Estimated by a model fitted to DFT

ML-estimated HSE06 predicts that Re on Hf's site next to a vacancy of O in polar orthorhombic HfO2 has a pair binding energy (Re_Hf(+1) + v_O(+2) → Re_Hf–v_O(+3)) of -0.03 eV.
ML-estimated HSE06 gives Be in place of one C atom next to interstitial H in 4H-SiC [P63mc] a binding energy evaluated at mid-gap of 2.71 eV.